Machine-learning estimates, not calculations

- Ti₈C₅(011̄2)/AlP(100) interface: estimated r2SCAN+rVV10 (remark: this method failed a lab check: work of separation) work of separation 2.46 J/m²
- cubic GeTe(110)/ThNiSn(110) interface: estimated r2SCAN+rVV10 work of separation 1.63 J/m²